Estimates for ideal, clean interfaces

We ran ML-predicted r2SCAN+rVV10 on Cmcm Pd3Te2(021) on P-6m2 TaN(10-11) and found that its separation work is 3.4 J/m².

We ran ML-predicted r2SCAN+rVV10 on SnTe(110) (Fm-3m) with a La3TaO7(001) (Cmcm) overlayer and found that its separation work is 0.7 J/m².

We ran ML-predicted r2SCAN+rVV10 on Mo3Ge(100) (Pm-3n) with a Zr9S2(001) (I4_1/amd) overlayer and found that its separation work is 4.5 J/m².

We ran ML-predicted r2SCAN+rVV10 on Al(100) (Fm-3m) with a Re(10-10) (P6_3/mmc) overlayer and found that its separation work is 4.4 J/m².

We ran ML-predicted r2SCAN+rVV10 on Be2C(111) (Fm-3m) with a KF(100) (Fm-3m) overlayer and found that its separation work is 0.5 J/m².

When Y3TaO7(010) (C222_1) with a SrO(100) (Fm-3m) overlayer is calculated with ML-predicted r2SCAN+rVV10, the separation work is 0.9 J/m².

When SrF2(111) (Fm-3m) with a FePt(101) (P4/mmm) overlayer is calculated with ML-predicted r2SCAN+rVV10 (remark: this method failed a lab check: work of separation), the separation work is 0.5 J/m².

We ran ML-predicted r2SCAN+rVV10 on Fd-3m NdPt2(110) on P2/c Lu2WO6(101) (remark: this method failed a lab check: work of separation) and found that its separation work is 2.1 J/m².

We ran ML-predicted r2SCAN+rVV10 on TbPO4(100) (I4_1/amd) with a KYS2(0001) (R-3m) overlayer and found that its separation work is 0.3 J/m².

When Fd-3m HfMo2(100) on Pnma Ca2Si(001) is calculated with ML-predicted r2SCAN+rVV10 (remark: this method failed a lab check: work of separation), the separation work is 2.2 J/m².

We ran ML-predicted r2SCAN+rVV10 on La(111) on ZrN(110) (rock salt structure) (remark: this method has passed no lab check, and failed one on pairs that react) and found that its ideal work of separation (W_sep) is 2.9 J/m².

When I4/mmm Y2BiO2(101) on P63/mmc Zr3Al3C5(0001) is calculated with ML-predicted r2SCAN+rVV10, the separation work is 1.6 J/m².

We ran ML-predicted r2SCAN+rVV10 on Pmmn TaNi3(100) on P63/mmc Cd(0001) and found that its separation work is 2.5 J/m².

When F-43m ZnTe(110) on P63/m Si3N4(11-20) is calculated with ML-predicted r2SCAN+rVV10, the separation work is 1.4 J/m².

When Y2Ti2O7(100) (Fd-3m) with a BaHBr(001) (P4/nmm) overlayer is calculated with ML-predicted r2SCAN+rVV10, the separation work is 0.5 J/m².

When Fe(100) (Im-3m) with a ScSi(001) (Cmcm) overlayer is calculated with ML-predicted r2SCAN+rVV10, the separation work is 3.6 J/m².

We ran ML-predicted r2SCAN+rVV10 on Cmcm YGe(111) on Pm-3m YB6(110) and found that its separation work is 2.3 J/m².

We ran ML-predicted r2SCAN+rVV10 on ZrNi3(10-10) (P6_3/mmc) with a MoTe2(001) (P2_1/m) overlayer and found that its separation work is 1.6 J/m².

When SrS(100) (Fm-3m) with a Cr3C2(101) (Pnma) overlayer is calculated with ML-predicted r2SCAN+rVV10 (remark: this method failed a lab check: work of separation), the separation work is 1.7 J/m².

We ran ML-predicted r2SCAN+rVV10 on Pa(110) (I4/mmm) with a Zr5Al3C(0001) (P6_3/mcm) overlayer and found that its separation work is 3.7 J/m².

We ran ML-predicted r2SCAN+rVV10 on Fm-3m Ir(111) on I4/mcm Pt3Ge(211) and found that its separation work is 3.9 J/m².

We ran ML-predicted r2SCAN+rVV10 on K2O(111) (Fm-3m) with a CdSe(0001)A (P6_3mc) overlayer and found that its separation work is 0.9 J/m².

We ran ML-predicted r2SCAN+rVV10 on P-3m1 PdTe2(0001) on F-43m GaAs(111)A (remark: this method failed a lab check: work of separation) and found that its separation work is 0.7 J/m².

We ran ML-predicted r2SCAN+rVV10 on RuAs2(001) (Pnnm) with a Zr(10-10) (P6_3/mmc) overlayer (remark: this method failed a lab check: work of separation) and found that its separation work is 4.3 J/m².